| Crystal | Space group | Case | Functional | Remark | Result |
|---|---|---|---|---|---|
| bcc calcium metal | - | dilute solid solution of chromium | ML-r²SCAN | - | enthalpy of dissolution of the solute from its elemental form 1.02 eV |
| Al0.8125Ga0.1875N/In0.1875Al0.8125N on AlN(0001) | - | - | ML-HSE06 + SOC | this method failed a lab check | band offset CBM(In<sub>0.1875</sub>Al<sub>0.8125</sub>N) − CBM(Al<sub>0.8125</sub>Ga<sub>0.1875</sub>N) -0.89 eV |
| Pt<sub>2</sub>Te | #194 | - | ML-r²SCAN | - | electron-phonon resistivity at 300 K 14.9 μΩ-cm |
| IK<sub>3</sub>O<sub>2</sub> | #123 | neutral O-site vacancy, O-rich growth conditions | ML-r²SCAN | - | formation energy E<sub>f</sub> 0.96 eV |
| Ba2InGaO5 | Imma | Sn on Ga's site | ML-HSE | further charges may be stable | trap level E<sub>t</sub> − E<sub>v</sub> (+/0) 2.79 eV |
| Mn-doped hcp-Co at 450 K | - | - | ML-r²SCAN | - | grain boundary segregation free energy -0.23 eV |
| AgTa<sub>x</sub>Nb<sub>1−x</sub>O<sub>3</sub> (x = 0.25)/Ba<sub>0.5</sub>Ca<sub>0.5</sub>Sn<sub>0.25</sub>Ge<sub>0.75</sub>O<sub>3</sub> heterostructure, coherently strained to (001)-oriented BiScO<sub>3</sub> | - | - | an ML model of a dielectric-dependent hybrid + SOC | this method failed a lab check | band offset VBM(AgTa<sub>0.25</sub>Nb<sub>0.75</sub>O<sub>3</sub>) − VBM(Ba<sub>0.5</sub>Ca<sub>0.5</sub>Sn<sub>0.25</sub>Ge<sub>0.75</sub>O<sub>3</sub>) 0.80 eV |
| amorphous Ta74P26 oxide | - | - | ML-r²SCAN | a learned potential made the glass | ε<sub>s</sub> 14.1 |
| P4/mbm RbAlF<sub>4</sub>(001) covered by P6/mmm YSi<sub>2</sub>(10-10) | - | - | ML-r2SCAN+rVV10 with HSE06 band edges | this method failed a lab check | n-SBH 5.38 eV |
| Si<sub>1−x</sub>Ge<sub>x</sub> (x = 0.4375)/GaAs heterostructure, coherently strained to (110)-oriented ZnSe | - | - | ML-HSE06 + SOC | this method failed a lab check | band offset CBM(GaAs) − CBM(Si<sub>0.5625</sub>Ge<sub>0.4375</sub>) 0.16 eV |
| 1L antimonene in contact with Os(10-10) | - | - | ML-r2SCAN+rVV10 | - | work per unit area to rigidly separate the interface 3.14 J/m^2 |
| amorphous germanium-antimony-sulfur (36 at.% Ge, 25 at.% Sb and 39 at.% S) | - | - | ML-r2SCAN with HSE06's shift | a learned potential made the glass; this method failed a lab check | estimated band gap energy by the Tauc method 0.59 eV |
| amorphous germanium-silicon-antimony-tellurium-sulfur (17 at.% Ge, 34 at.% Si, 6 at.% Sb, 10 at.% Te and 33 at.% S) | - | - | ML-r2SCAN+D3 | a learned potential made the glass | formation energy -0.18 eV atom⁻¹ |
| Cl<sub>4</sub>CuFe | #112 | - | ML-r2SCAN+U and HSE06 | - | high-frequency dielectric constant 3.91 |
| P6/mmm SrAg5(0001) on Cmc21 BaMgF4(010), fit 2 | - | - | ML-r2SCAN+rVV10 with HSE06 band edges | this method failed a lab check | n-SBH 2.31 eV |
| BaC<sub>2</sub>O<sub>2</sub>N<sub>2</sub> (barium cyanate) | #161 | N-site vacancy | ML-DD-RSH-CAM | further charges may be stable | trap level E<sub>t</sub> − E<sub>v</sub> (0/−) 5.64 eV |
| Fe(110)/rock salt-type MgO(001) stack | - | - | ML-r2SCAN+rVV10 with HSE06 band edges | - | n-SBH 3.21 eV |
| As<sub>2</sub>K<sub>2</sub>NaTl | #72 | K antisite on the Tl site, Δμ at the growth limit of lowest defect ΔH<sub>f</sub> | ML-r2SCAN+rVV10 with HSE06 band edges | further charges may be stable | defect formation energy at mid-gap 1.58 eV |
| Li(110)/molybdenum disilicide-type WSi<sub>2</sub>(101) stack | - | - | ML-r2SCAN+rVV10 | this method failed a lab check | separation work 2.39 J/m^2 |
| Pd(111)/CrB-type YSi(111) stack | - | - | ML-r2SCAN+rVV10 | this method failed a lab check | separation work 3.89 J/m^2 |
| amorphous titanium-silicon-hydrogen (60 at.% Ti, 28 at.% Si and 12 at.% H, density 2.112 g/cm³) | - | - | ML-r²SCAN | a learned potential made the glass | ε<sub>s</sub> 16.2 |
| amorphous Ta68Hf25Si7 oxide | - | - | ML-r2SCAN+rVV10 | a learned potential made the glass | density 7.57 g/cm³ |
| MoNp<sub>2</sub>Pd<sub>14</sub>Pt<sub>7</sub> | #225 | - | ML-r²SCAN | - | electron-phonon resistivity at 300 K 43.3 μΩ-cm |
| FMnO<sub>3</sub>Zn | #74 | - | ML-r2SCAN+U | - | E<sub>f</sub> -1.79 eV atom⁻¹ |